Estimated by a model fitted to DFT

1. hcp osmium(0001) on top of cubic barium stannate (110): ML-estimated r2SCAN+rVV10 (remark: this method failed a lab check: work of separation) work of separation 2.12 J/m²
2. vanadium(110)/TiAl-terminated Ti3AlN(111): ML-estimated r2SCAN+rVV10 (remark: this method has passed no lab check, and failed one on pairs that react) work of separation 4.95 J/m²
3. rhombohedral LaCuO3(11-20) on top of C15 LuIr2(110): ML-estimated r2SCAN+rVV10 work of separation 4.82 J/m²
4. R3m ZrCl2(0001) on P4/nmm LaSF(001): ML-estimated r2SCAN+rVV10 work of separation 0.23 J/m²
5. fcc rhodium(100) on top of cubic Mo3Ge(100): ML-estimated r2SCAN+rVV10 work of separation 5.51 J/m²
6. I41/amd Mo2N(100) on Cmcm VB(111): ML-estimated r2SCAN+rVV10 work of separation 4.3 J/m²
7. α-V3S(110) on top of hexagonal terbium(0001): ML-estimated r2SCAN+rVV10 work of separation 2.92 J/m²
8. fluorite-type mercuric fluoride (110) on top of antifluorite potassium telluride (110): ML-estimated r2SCAN+rVV10 work of separation 1.46 J/m²
9. NiAl(110) on Mo-ended Mo3Si(001) (A15 structure): ML-estimated r2SCAN+rVV10 (remark: this method has passed no lab check, and failed one on pairs that react) work of separation 3.28 J/m²
10. platinum(111)/diamond-type carbon(001): ML-estimated r2SCAN+rVV10 (remark: this method failed its lab check) work of separation 4.13 J/m²
11. tantalum nitride (10-10) (P-62m) on top of cubic strontium chloride (110): ML-estimated r2SCAN+rVV10 (remark: this method failed a lab check: work of separation) work of separation 1.02 J/m²
12. rhombohedral sodium yttrium sulfide (10-14) on top of cubic zinc gallate (110): ML-estimated r2SCAN+rVV10 work of separation 1.17 J/m²
13. Cmce CoGe2(110) on Pbam Ru5Si3(110): ML-estimated r2SCAN+rVV10 work of separation 3.82 J/m²
14. Fd-3m YIr2(111) on P63/mmc Co(0001): ML-estimated r2SCAN+rVV10 work of separation 3.32 J/m²
15. tetragonal niobium arsenide (001) on top of B2 TiRe(110): ML-estimated r2SCAN+rVV10 work of separation 4.9 J/m²
16. cubic magnesium germanide (111) on top of hexagonal neodymium oxide (0001): ML-estimated r2SCAN+rVV10 work of separation 0.91 J/m²
17. orthorhombic aluminum tantalate (010) on top of cubic boron phosphide (100): ML-estimated r2SCAN+rVV10 work of separation 2.24 J/m²
18. trigonal discandium carbide (0001) on top of antiperovskite Ti3AlC(100): ML-estimated r2SCAN+rVV10 work of separation 3 J/m²
19. Pm-3m NbRh3(100) on Pnma NiGe(011): ML-estimated r2SCAN+rVV10 work of separation 3.79 J/m²
20. tantalum(110)/corundum-type gallium oxide (0001): ML-estimated r2SCAN+rVV10 (remark: this method failed a lab check: a work of adhesion's change between two substrates) work of separation 1.93 J/m²
21. tetragonal barium molybdate (101) on top of tetragonal Rb2HgO2(110): ML-estimated r2SCAN+rVV10 work of separation 0.66 J/m²
22. P63/mmc Be(0001) on Pnma Ir3Si4(100): ML-estimated r2SCAN+rVV10 work of separation 2.8 J/m²
23. I4/mmm HfH2(112) on Fm-3m TbTe(100): ML-estimated r2SCAN+rVV10 work of separation 1.3 J/m²
24. Pm-3m TbMg(100) on I4/mcm Ta2B(211): ML-estimated r2SCAN+rVV10 work of separation 3.21 J/m²